{"formula": "TiIrS4", "sg": "Cmmm", "xc": "ML-r²SCAN", "resistivity times mean free path along best axis [×10⁻¹⁶ Ω m²]": 14.4}
{"formula": "KCu₂Se₄", "sg": "#121", "xc": "ML-r²SCAN", "resistivity times mean free path along best axis [×10⁻¹⁶ Ω m²]": 22.7}
{"formula": "Ni₂Sb₄IrO₁₅", "sg": "#123", "xc": "ML-r2SCAN+U", "resistivity times mean free path along best axis [×10⁻¹⁶ Ω m²]": 141}
{"formula": "CaAuAl₁₁", "sg": "#12", "xc": "ML-r²SCAN", "resistivity times mean free path along best axis [×10⁻¹⁶ Ω m²]": 8.3}